At the ML model of a dielectric-dependent hybrid + SOC level, the junction between β-Al0.25In0.25Ga1.5O3 and β-Ga1.75In0.25O3 (substrate: β-Al0.5Ga1.5O3(−201)) (remark: this method failed a lab check) shows a valence band offset (β-Al0.25In0.25Ga1.5O3 relative to β-In0.25Ga1.75O3) of -0.02 eV.
According to an ML model of a dielectric-dependent hybrid + SOC, the junction between Bi0.5La0.5ScO3 and Ba0.5Ca0.5Hf0.25Sn0.75O3 (substrate: PbZrO3(001)) (remark: this method failed a lab check) has a valence band offset (La0.5Bi0.5ScO3 relative to Ba0.5Ca0.5Hf0.25Sn0.75O3) of 1.34 eV.
At the ML model of a dielectric-dependent hybrid + SOC level, the junction between strontium zirconate and Sr0.5Ba0.5TiO3 (substrate: Sr0.5Ca0.5Zr0.75Ti0.25O3(001)) (remark: this method failed a lab check) shows a valence band offset (SrZrO3 relative to Ba0.5Sr0.5TiO3) of -0.88 eV.
According to an ML model of a dielectric-dependent hybrid + SOC, the junction between β-Ga1.5Al0.5O3 and β-Al1.5Lu0.25Ga0.25O3 (substrate: β-AlIn0.5Ga0.5O3(001)) (remark: this method failed a lab check) has a valence band offset (β-Al0.5Ga1.5O3 relative to β-Al1.5Lu0.25Ga0.25O3) of 0.26 eV.
According to an ML model of a dielectric-dependent hybrid + SOC, the junction between potassium tantalate and LaSc0.5Ga0.5O3 (substrate: SrTiO3(001)) (remark: this method failed a lab check) has a valence band offset (KTaO3 relative to LaGa0.5Sc0.5O3) of -0.17 eV.
According to an ML model of a dielectric-dependent hybrid + SOC, PbSnO3/CaHf0.75Sn0.25O3 on KTa0.75Nb0.25O3(001) (remark: this method failed a lab check) has a valence band offset (PbSnO3 relative to CaHf0.75Sn0.25O3) of 0.98 eV.
According to an ML model of a dielectric-dependent hybrid + SOC, the junction between Pb0.5Sr0.5TiO3 and calcium stannate (substrate: BaSn0.25Ti0.75O3(001)) (remark: this method failed a lab check) has a valence band offset (Sr0.5Pb0.5TiO3 relative to CaSnO3) of 1.76 eV.
According to an ML model of a dielectric-dependent hybrid + SOC, the junction between β-Al0.25In0.5Ga1.25O3 and β-In0.5Al1.5O3 (substrate: β-Al1.25Ga0.75O3(010)) (remark: this method failed a lab check) has a valence band offset (β-Al0.25In0.5Ga1.25O3 relative to β-Al1.5In0.5O3) of 0.42 eV.